Calculated results with some random noise added

According to approximate HSE06, the nearest-neighbour pair of one Ti atom in place of a host Hf atom and Si substituting for Hf in monoclinic HfO2 has a E_B (neutral) of -0.08 eV.